According to ML-r2SCAN, an amorphous SiO2/HfO2 gate stack with 10.9×10¹⁴ cations/cm² in its 50% Mg–50% Sc oxide dipole layer (remark: a learned potential made the glass; this method failed a lab check; the HfO2 is largely crystalline) has a threshold-voltage change (ΔVTH) of -0.256 V. At the ML-r2SCAN level, amorphous SiO2/HfO2 with an oxide layer of 50% Al and 50% Mo (remark: a learned potential made the glass; this method failed a lab check; the HfO2 is largely crystalline) shows a threshold-voltage change (ΔVTH) of 0.028 V. At the ML-r2SCAN level, an amorphous SiO2/HfO2 gate stack with 75% Ga–25% Ca oxide dipole layer (remark: a learned potential made the glass; this method failed a lab check; the HfO2 is largely crystalline) shows a threshold-voltage change (ΔVTH) of -0.215 V. According to ML-r2SCAN, an amorphous SiO2/HfO2 gate stack with 75% Cs–25% Ac oxide dipole layer (remark: a learned potential made the glass; this method failed a lab check; the HfO2 is largely crystalline) has a threshold-voltage change (ΔVTH) of -1.855 V. According to ML-r2SCAN, an amorphous SiO2/HfO2 gate stack with 75% In–25% Sr oxide dipole layer (remark: a learned potential made the glass; this method failed a lab check; the HfO2 is largely crystalline) has a threshold-voltage change (ΔVTH) of -0.513 V. According to ML-r2SCAN, an amorphous SiO2/HfO2 gate stack with 50% Gd–50% Mg oxide dipole layer (remark: a learned potential made the glass; this method failed a lab check; the HfO2 is largely crystalline) has a threshold-voltage change (ΔVTH) of -0.408 V. At the ML-r2SCAN level, an amorphous SiO2/HfO2 gate stack with 75% Cs–25% Nb oxide dipole layer (remark: a learned potential made the glass; this method failed a lab check; the HfO2 is largely crystalline) shows a threshold-voltage change (ΔVTH) of -1.732 V. According to ML-r2SCAN, amorphous SiO2/HfO2 with an oxide layer of 75% U and 25% V (remark: a learned potential made the glass; this method failed a lab check; the HfO2 is largely crystalline) has a threshold-voltage change (ΔVTH) of -0.254 V.